Estimates for ideal, clean interfaces

Q: What does ML-r²SCAN+rVV10 give for orthorhombic SrSn(111)/rhombohedral CuInO2(01-12) (remark: this method failed a lab check: work of separation)?
A: The work of separation per unit area is 1.31 J/m^2.

Task: estimate the ML-r²SCAN+rVV10 result for tetragonal Sn(110)/hexagonal Zr(0001).
Answer: work of separation per unit area 2.83 J/m^2